Ba2La5YGa [Pna21] / ML-r²SCAN / imaginary part of the dielectric constant due to interband transitions at 3 eV 8.0
La3FeGa3Ge2 [P-62m] / ML-r²SCAN / real part ε1 of the complex permittivity for 633 nm light 8.3
Mg8SnGe3Se12S4 [Cm] / ML-r²SCAN / pressure coefficient of the band gap dE_g/dP 20 meV/GPa
SrCaTiNbSe6 [F-43m] / ML-r2SCAN+U / energy of the lowest-lying plasmon 8.6 eV
TaIn [P4/nmm] / ML-r²SCAN / plasma frequency along the direction where it is lowest 3.53 eV
TiTaV2Se6 [P1] / ML-r2SCAN+U / vib. free energy (298 K) -20 meV per atom
Sr3CdGeSb3As [I212121], at a temperature of 300 K / ML-r²SCAN / mode-heat-capacity-weighted average anharmonic linewidth as a percentage of frequency 2.49
LiAu3P [Cmcm] / ML-r²SCAN / resistivity scaling figure of merit ρλ for the best axis 14.6 ×10⁻¹⁶ Ω m²